Properties predicted by machine learning for known or invented materials (not first-principles results).

Within ML-r²SCAN, amorphous SiO2/HfO2 with a mixed-oxide dipole layer (50% Sc, 50% Pr) (remark: a learned potential made the glass; this method failed a lab check; the HfO2 is largely crystalline) is found to have a threshold-voltage change (ΔVTH) of -0.40 V. Within ML-r²SCAN, amorphous SiO2/HfO2 with a mixed-oxide dipole layer (50% C, 50% Th) (remark: a learned potential made the glass; this method failed a lab check; the HfO2 is largely crystalline) is found to have a threshold-voltage change (ΔVTH) of -0.49 V.